Estimates, from a fitted model

# ML-estimated band gap [electron volts]; ML-estimated enthalpy of formation [eV/at.]
Gd2Ge0.96Si0.04B2O8 6.20, -3.1
Sn0.9Pd0.1I4 1.66, -0.35
Sr2Fe2O2S3 1.05, -1.8
Pb1.99Sn0.01NCl 1.34, -0.33
Mg0.04Ba6.96Sn5S15 2.32, -1.5
TlBTe2 1.07, -0.09
Mo0.85Y0.15Cl3 2.63, -1.4
ScTaO4 5.13, -3.5
hexagonal Ga(BrO3)3 (#173) 4.84, -0.34
In0.8Ga0.57As0.43P0.2 0.62, -0.20
ZrW1.9Mo0.1O8 3.92, -2.6
Cs4Ag9(InS3)4 2.19, -0.65
Se0.05Te0.95 0.36, -0.02
HfS1.33Se0.67 1.64, -1.7
Ge3As2 0.78, -0.05
KScS0.8Se1.2O6 5.26, -2.1